Values estimated by a neural network for known or invented materials

Formula  Method  Gibbs energy of GB segregation [eV]
Co with Cd in solid solution (650 K)  ML-r2SCAN  -0.67